Output of a DFT surrogate for possibly hypothetical materials (not calculations):

* film of Pt (111) on BiFeO3 (11-20): ML-r2SCAN+rVV10 with HSE06 band edges (remark: this method failed a lab check) electron barrier 1.63 eV
* amorphous SiO2/HfO2 gate stack with 75% Ag–25% Sr oxide dipole layer: ML-r2SCAN (remark: a learned potential made the glass; this method failed a lab check; the HfO2 is largely crystalline) threshold shift -1.058 V
* Pb(IO3)2 in P21/c: ML-r2SCAN+rVV10 electron effective mass 1.19 electron masses
* interface between Hf (0001) and MgAl2O4 (001): ML-r2SCAN+rVV10 with HSE06 band edges electron barrier 2.32 eV
* PuAl4 in Imma, #74, Al_Pu + Pu_Al antisite pair, charge: 0: ML-r2SCAN energy to exchange two nearby atoms 2.12 eV
* amorphous ZrO2/Tl3Co interface, with 2 interfacial O atoms per nm²: ML-r2SCAN (remark: a learned potential made the glass) unrelaxed work of separation 1.19 J/m²
* Hf2MoIr in Fm-3m, #225: ML-r2SCAN bulk modulus 204 GPa
* Zr5Ge3/InGaP2 (001) contact: ML-r2SCAN with HSE06 band edges (remark: this method failed a lab check) electron barrier 0.80 eV
* interface between Cd (0001) and KCl (001): ML-r2SCAN+rVV10 with HSE06 band edges electron barrier 2.77 eV
* junction between PbSnO3 and Sr0.5Ca0.5Sn0.25Ti0.75O3, pseudomorphic on Ba0.5Pb0.5TiO3(001): an ML model of a dielectric-dependent hybrid+SOC (remark: this method failed a lab check) electron barrier from the first layer into the second 0.08 eV
* non-crystalline Sn19.1Hf13.1Al1.3O66.4: ML-r2SCAN+rVV10 (remark: a learned potential made the glass) density 7.58 g/cm³
* junction between Al0.4375Ga0.5625As and GaAs0.1875P0.8125, pseudomorphic on GaSb(001): ML-HSE06+SOC (remark: this method failed a lab check) electron barrier from the first layer into the second -0.25 eV
* P2Te3 in P2_1/c, #14: ML-r2SCAN+rVV10 electron effective mass 0.68 electron masses
* Sr2BiIrO6 in P-1, #2, (01-1) slab, from the bulk band edges: ML-HSE06 ionization energy 4.45 eV
* MgAl2O4 (110) covered by hexagonal La (0001), fit 2: ML-r2SCAN+rVV10 (remark: this method failed a lab check) work of separation 1.69 J/m²
* non-crystalline Sn24.3In8.4Ga2.5O64.9: ML-r2SCAN+rVV10 (remark: a learned potential made the glass) Young's modulus 124 GPa
* amorphous ZrO2/crystalline Si3Ru interface: ML-r2SCAN (remark: a learned potential made the glass) unrelaxed work of separation 1.94 J/m²
* BaGeF6 (01-12) [R-3] covered by Ca3VN3 (001): ML-r2SCAN+rVV10 with HSE06 band edges valence offset (film less substrate) 6.48 eV
* amorphous Sb56La44 oxynitride with 28% N: an ML model of a learned potential density 5.51 g/cm³
* Mo2O3(PO4)2 in P2_1/m, #11: ML-DD-r2SCANH with spin-orbit coupling estimated band gap 5.31 eV
* non-crystalline GeSiSe (atomic ratio Ge:Si:Se = 23:15:62): ML-r2SCAN+D3 (remark: a learned potential made the glass) estimated gap without tail states 1.88 eV
* non-crystalline Si–B–O–N (27.3 at.% Si, 14.7 at.% B, 20.3 at.% O and 37.7 at.% N): ML-r2SCAN+rVV10 (remark: a learned potential made the glass) density 2.57 g/cm³
* BL SbI3: ML-r2SCAN+rVV10 (remark: this method failed a lab check) work of separation 0.192 J/m²
* junction between Ba0.5Ca0.5SnO3 and K0.5Na0.5NbO3, pseudomorphic on KTaO3(001): an ML model of a dielectric-dependent hybrid+SOC (remark: this method failed a lab check) electron barrier from the first layer into the second -0.61 eV